Machine-learning estimates, not calculations

cubic Sc2O3 (Ia-3), nearest-neighbour pair of F substituting for O and the Li interstitial by ML-HSE06 => neutral complex dissociation energy 0.86 eV
baddeleyite (ZrO2), Re on Zr's site next to W on Zr's site by ML-HSE06 (remark: shallow levels aren't counted) => distance of the +3/+2 level below the conduction band 2.41 eV
diamond cubic Si (Fd-3m), 1NN complex of an extra Cr atom between lattice sites with the Na interstitial by ML-estimated HSE06 => binding energy of the pair in charge state +1 0.3 eV
wurtzite ZnO, La_Zn-Mn_i pair by ML-predicted HSE06 (remark: shallow levels aren't counted) => transition level above valence band (+2/+1) 1.56 eV
C (Fd-3m), diffusing Re interstitials [+3], diamond-cubic by ML-estimated r2SCAN => kinetic barrier to long-range diffusion 3.51 eV
4H-SiC, complex of Pd substituting for Si and a F_i interstitial by ML-predicted HSE06 => E_B (neutral) 2.13 eV
monoclinic HfO2, complex of tantalum replacing a hafnium atom and interstitial carbon by surrogate HSE06 => binding energy (positive if they attract) (Ta_Hf(+1) + C_i(+4) → Ta_Hf–C_i(+5)) -0.8 eV
β-Ga2O3, As on O's site next to K on Ga's site by surrogate HSE06 (remark: shallow levels aren't counted) => ε(+3/+1) above the valence band maximum 1.91 eV
Al2O3 (C2/m), interstitial nitrogen diffusion, θ-phase, charge +3 by estimated r2SCAN => diffusion barrier 1.21 eV
wurtzite GaN, Ti occupying one Ga site and the Fe_i defect side by side by ML-estimated HSE06 => reaction energy gain for Ti_Ga(+1) + Fe_i(+2) → Ti_Ga–Fe_i(+3) -0.84 eV
2H-MoS2 (P63/mmc), O at a S site next to substitutional Sn on the Mo sublattice by ML-estimated HSE06 => binding energy at E_F = mid-gap 0.29 eV
fluorite CeO2, one Sb atom in place of a host Ce atom adjacent to Ba substituting for Ce by ML-estimated HSE06 => binding energy (positive if they attract) (Fermi level at mid-gap) 0.65 eV
rutile GeO2, V_O vacancy beside Mo substituting for Ge by ML-predicted HSE06 => binding energy of the pair in charge state +1 1.24 eV
zinc-blende ZnSe, Fe substituting Zn and migrating via a Zn vacancy, q = -3 by ML-estimated HSE06 => migration enthalpy 1.31 eV
cubic GaSb, nearest-neighbor pair of scandium on the gallium site and a Ga_Sb substitution by estimated HSE06 (remark: shallow levels aren't counted) => transition level above valence band (0/-1) 0.18 eV
zinc-blende SiGe, complex of tin in place of one germanium atom and a Mn_i interstitial, an ordered alloy by ML-HSE06 => pair binding energy (Sn_Ge(0) + Mn_i(+2) → Sn_Ge–Mn_i(+2)) 0.11 eV
In2O3 (Ia-3), N_i [-1], bixbyite by ML-predicted HSE06 => hopping barrier for long-range diffusion 1.93 eV
rhombohedral LiTaO3, interstitial Ru [+2] by surrogate r2SCAN => energy barrier for diffusion (excluding formation) 2.61 eV
hexagonal La2O3, W on La's site next to interstitial Li by ML-HSE06 => energy gain upon W_La(-1) + Li_i(+1) → W_La–Li_i(0) 0.54 eV
ZB GaAs, nearest-neighbor pair of titanium substituting for gallium and sulfur on the arsenic site by ML-estimated HSE06 (remark: shallow levels aren't counted) => +1/0 charge-state transition energy above the VBM 1.24 eV
rutile SnO2, Be atom occupying a Sn site paired with N on the O site by ML-predicted HSE06 (remark: shallow levels aren't counted) => ε(+2/+1) referenced to the valence band edge 1.63 eV
bixbyite Y2O3, nearest-neighbour pair of a single H interstitial and substitutional Cl on the O site by ML-estimated HSE06 => stabilization energy of the pair in Cl_O(0) + H_i(-1) → Cl_O–H_i(-1) 0.22 eV
InGaAs2, 0 state of Mo_int, ordered zinc-blende by ML-estimated HSE06 => migration barrier 0.8 eV
InGaZnO4 (P2/m), 1NN complex of Si at a site normally held by In with a single O vacancy, an ordered alloy by ML-estimated HSE06 => binding energy in the neutral charge state -0.22 eV